Machine-learning estimates, not calculations

According to ML-estimated r²SCAN+rVV10, HfSiS(001)/triclinic HfZrO4(001) [baddeleyite (001)] (remark: this method failed a lab check: work of separation) has a work of interfacial separation of 2.06 J/m².
At the ML-estimated r²SCAN+rVV10 level, Hf3Si2(100)/RuAl(111) shows a work of interfacial separation of 5.3 J/m².
According to ML-estimated r²SCAN+rVV10, Fm-3m Co(100) on Im-3m W(100) has a work of interfacial separation of 4.88 J/m².
At the ML-estimated r²SCAN+rVV10 level, V(110)/AlTaO4(010) (remark: this method failed a lab check: work of separation) shows a work of interfacial separation of 2.35 J/m².